Estimated by a model fitted to DFT

Compound	Space group	System	Theory	Remark	Result
hexagonal La<sub>2</sub>O<sub>3</sub>	P-3m1	complex of an interstitial vanadium atom and a C substitutional on La	ML-predicted hybrid DFT (HSE06)	-	binding energy (positive if they attract) (C_La(-1) + vanadium_i(+1) → C_La–vanadium_i(0)) 2.86 eV
ZnSe	F-43m	Ge migration by the interstitial mechanism, zinc-blende, charge +1	surrogate DFT (r2SCAN)	-	migration barrier 0.56 eV
Si<sub>2</sub>N<sub>2</sub>O	Cmc2<sub>1</sub>	Mn–B defect pair (MnSi–BSi)	estimated hybrid DFT (HSE06)	shallow levels aren't counted	transition level above valence band (+1/0) 0.37 eV
SiC	P6<sub>3</sub>mc	Co diffusing interstitially, 4H, triply positive	ML-DFT (r2SCAN)	-	migration barrier 3.02 eV
C-type Y<sub>2</sub>O<sub>3</sub>	-	vacancy–Zn defect pair (VY–ZnY)	ML-estimated hybrid DFT (HSE06)	-	binding energy (positive if they attract) (Zn_Y(-1) + v_Y(0) → Zn_Y–v_Y(-1)) 0.9 eV
zincblende BN	-	Ti–O defect pair (TiB–ON)	ML-estimated hybrid DFT (HSE06)	shallow levels aren't counted	transition level above valence band (+2/+1) 2.35 eV
baddeleyite-type HfO<sub>2</sub>	-	Li–B defect pair (Li<sub>i</sub>–B<sub>Hf</sub>)	ML-estimated hybrid DFT (HSE06)	-	binding energy (positive if they attract) (between neutral defects) 5.94 eV
c-In<sub>2</sub>O<sub>3</sub>	-	Mn–Fe defect pair (MnIn–FeIn)	surrogate hybrid DFT (HSE06)	-	binding energy (positive if they attract) (Fe_In(-1) + Mn_In(0) → Fe_In–Mn_In(-1)) 0.09 eV